Estimates, from a fitted model

Each compound, then its ML-estimated Debye temperature [K]
LaFe1.73Ni0.27Si2, 423
Cr2GeC0.98Si0.02, 470
Y0.9NiTe0.1Si3, 470
InSiSe3, 200
TaSe0.25S1.75, 238
Eu3Cr, 139
O2Pd3Sb, 216
TiCdNi2Sb2, 299
Na3I2Cl, 192
Mg0.85Zn1.15GeO4, 434
LaRu4Bi12, 173
Hf3Rh4Ge13, 326
Sr2C2CuP2O2, 292
LaRu2Sn, 256
Cs2La2MgSe5 [Pnma], 176
CrMnPtCoNi [Fm-3m], 361
Hf0.3Ta0.7, 194
BaMn2Bi0.1Sb1.9, 200
PrAl2Co2, 367
Ba5Bi5Cu4, 182
Au2Lu, 219
Ca2TeO, 265
Nb4Pt3S16, 255
Na3Nb2S11, 243
IGa2Rh3, 244
Pr4Mg0.97In0.03Os, 172
Al2Se2.9Te0.1, 255
Zr2Fe0.21Ni0.79, 224
Ce4TaIr, 139
BaCuSb, 250
Te8Ni4W2, 168
FeSiPt, 295